{"compound": "Zr2CrAg2AuAl2", "space_group": "#115", "method": "ML-r2SCAN", "predicted electronic band gap [eV]": 0.00}
{"compound": "EuTiInSi2Mo", "space_group": "P21", "method": "ML-r2SCAN", "bulk modulus [GPa]": 103}
{"compound": "MoSi2 on an AlN (0001) substrate", "method": "ML-r2SCAN", "interface energy E_int [J m-2]": 2.83}
{"compound": "bismuth tantalum oxide BiTaO4", "space_group": "#88", "system": "(1 1 2) slab, from the bulk band edges", "method": "ML-r2SCAN", "ionisation energy [eV]": 7.14}
{"compound": "manganese tin selenide MnSnSe3", "space_group": "#11", "method": "ML-r²SCAN+rVV10", "G-modulus [GPa]": 17.2}
{"compound": "ScSb", "space_group": "Fm-3m", "method": "ML-r²SCAN+rVV10", "G-modulus [GPa]": 42.7}
{"compound": "zinc phosphide ZnP2", "space_group": "#14", "system": "O-for-P substitution", "method": "ML-r²SCAN with HSE06 band edges", "remark": "further charges may be stable", "(+1/0) charge transition level above the VBM [eV]": 0.39}
{"compound": "sodium neodymium bromide Na3NdBr6", "space_group": "#146", "method": "ML-r²SCAN+rVV10", "hole effective mass mh* [m0]": 4.0}
{"compound": "Ag (001)/MoC (10−11)", "method": "ML-r²SCAN+rVV10", "remark": "this method failed a lab check", "W_sep [J m-2]": 2.33}
{"compound": "Zn2SnO4 (010) (Imma) [spinel (110)] grown on LiZnP (110) (F-43m), fit 2", "method": "ML-r²SCAN+rVV10 with HSE06 band edges", "valence band step from LiZnP to Zn2SnO4 [eV]": -2.30}
{"compound": "niobium silicide NbSi", "space_group": "#62", "system": "(1 0 1) slab", "method": "ML-r2SCAN", "r2SCAN Ead(OH) [eV]": -1.33}
{"compound": "monolayer PtSe2 on RuAl(110)", "method": "ML-r²SCAN+rVV10", "Wad (unrelaxed) [J m-2]": 1.81}
{"compound": "Ca5GeSi2", "space_group": "I4/mcm", "system": "(101) surface", "method": "ML-PBEsol", "workfunction [eV]": 2.83}
{"compound": "AuSn (0001) (P6_3/mmc)/AlInAs2 (100) (P-4m2) [zincblende (110)]", "method": "ML-r²SCAN+rVV10 with HSE06 band edges", "remark": "this method failed a lab check", "ΦBn [eV]": 0.78}
{"compound": "amorphous Al oxynitride with 23% N", "method": "ML-r2SCAN", "remark": "a learned potential made the glass", "predicted Eg including tail states [eV]": 3.14}
{"compound": "non-crystalline Ga0.33Ge0.15As0.22Te0.3", "method": "ML-r²SCAN with HSE06's shift", "remark": "a learned potential made the glass; this method failed a lab check", "predicted Tauc gap energy ET [eV]": 0.77}
{"compound": "magnesium telluride MgTe", "space_group": "#194", "system": "N-for-Te substitution", "method": "an ML model of the study of a defect (r²SCAN+rVV10, against HSE06's band edges)", "remark": "further charges may be stable", "energy of formation of the defect with the Fermi energy at the gap centre, in the growth limit that favours it [eV]": 2.13}
{"compound": "BaMg2Zn2Ga3Ag2", "space_group": "#5", "method": "ML-PBEsol + spin-orbit coupling", "ρ(300 K) [μΩ·cm]": 23.5}
{"compound": "non-crystalline GeWAlLaOxNy (Ge:W:Al:La = 39:25:20:16, O:N = 69:31)", "method": "ML-r²SCAN+rVV10", "remark": "a learned potential made the glass", "mass density [g cm⁻³]": 5.50}
{"compound": "RuSbO4", "space_group": "#33", "method": "ML-r²SCAN+rVV10", "predicted electronic band gap [eV]": 0.15}
{"compound": "NaAsO3NH3", "space_group": "#148", "method": "ML-r²SCAN+rVV10", "G-modulus [GPa]": 18.0}
{"compound": "β-AlGaO3/β-Al0.25In0.25Ga1.5O3 heterostructure (substrate: β-Al0.75In0.5Ga0.75O3(010))", "method": "an ML model of a dielectric-dependent hybrid + spin-orbit coupling", "remark": "this method failed a lab check", "conduction band step from β-AlGaO3 to β-Al0.25In0.25Ga1.5O3 [eV]": -1.00}
{"compound": "Ba6As2PI3", "space_group": "#15", "method": "ML-r²SCAN+rVV10", "hole effective mass mh* [m0]": 5.1}
{"compound": "non-crystalline Ga0.11Al0.05Ge0.46Te0.28S0.1", "method": "ML-HSE06", "remark": "a learned potential made the glass", "predicted electronic band gap ignoring tail states [eV]": 1.57}
{"compound": "sodium niobium fluoride Na3NbF8", "space_group": "#15", "method": "ML-r2SCAN", "G-modulus [GPa]": 20.3}
{"compound": "In0.75Ga0.25As/In0.5625Ga0.4375As0.5625P0.4375 heterostructure (substrate: InP(001))", "method": "ML-HSE06 + spin-orbit coupling", "remark": "this method failed a lab check", "valence band step from In0.5625Ga0.4375As0.5625P0.4375 to In0.75Ga0.25As [eV]": 0.19}
{"compound": "Ca-Rh-Zn compound Ca2RhZn6", "space_group": "#164", "method": "ML-r2SCAN", "bulk modulus [GPa]": 70}
{"compound": "zirconium lead carbide Zr3PbC", "space_group": "#221", "system": "(1 0 0) slab", "method": "ML-r2SCAN", "workfunction [eV]": 3.44}
{"compound": "Zn13TeS12", "space_group": "#148", "method": "ML-r2SCAN", "clamped-ion permittivity ε∞ computed with the r2SCAN functional": 5.93}
{"compound": "TiRe (100) (Pm-3m)/TbN (100) (Fm-3m)", "method": "ML-r²SCAN+rVV10 with HSE06 band edges", "remark": "this method failed a lab check; 4f levels left out", "ΦBn [eV]": -0.20}
{"compound": "Hg2V2S7·2H2O(1 1 0) surface", "space_group": "#2", "method": "ML-r²SCAN+rVV10", "ionisation energy [eV]": 6.17}
{"compound": "non-crystalline Ge0.46Te0.39Se0.15", "method": "ML-r²SCAN+rVV10", "remark": "a learned potential made the glass", "E_form [eV per atom]": 0.01}